Estimates, from a fitted model

For each compound: ML-estimated volume per atom [Å³ per atom]; ML-estimated thermal conductivity [W/(m K)]; ML-estimated melting point [K]; ML-estimated Young's modulus [gigapascals]; ML-estimated hardness [GPa]
CsLi2Mn2F7 is 13.54 1.66 1085 69 1.78
TiC0.8004Si0.0696 is 11.18 27.6 2776 386 14.8
Ag1.7Cu0.3BrNO3 is 16.13 0.55 564 22.4 0.90
Sr2Ni9O6 is 12.23 7.8 1489 139 6.9
K2Cd4C3S2O15 is 13.45 1.43 1125 59 2.40
PrBe3P3 [P63/mmc] is 15.80 6.1 1815 150 6.6
As0.4P0.6 is 20.6 12.3 915 55 3.53
Sm2SeTe2 is 30.7 1.22 1745 65 2.10